Estimates for ideal, clean interfaces

- Fm-3m ThO2(110) on R-3m KErS2(10-14): ML-predicted r2SCAN+rVV10 work of separation (WoS) 1.08 J m⁻²
- Zn(0001) on Au(110): ML-predicted r2SCAN+rVV10 work of separation (WoS) 2.19 J m⁻²
- Ir3Si(110) on SrMoO4(112): ML-predicted r2SCAN+rVV10 (remark: this method failed a lab check: work of separation) work of separation (WoS) 1.21 J m⁻²
- TiTc(110) on HoTe(100): ML-predicted r2SCAN+rVV10 work of separation (WoS) 2.26 J m⁻²
- MgWO4(110) on cubic C(100): ML-predicted r2SCAN+rVV10 work of separation (WoS) 1.05 J m⁻²
- Sr4As2O(001) on SrIn2P2(0001): ML-predicted r2SCAN+rVV10 work of separation (WoS) 1.14 J m⁻²
- PtSi(100) on SrF2(111): ML-predicted r2SCAN+rVV10 (remark: this method failed a lab check: work of separation) work of separation (WoS) 0.68 J m⁻²
- Fe(110) on KO(110): ML-predicted r2SCAN+rVV10 (remark: this method failed a lab check: work of separation) work of separation (WoS) 1.35 J m⁻²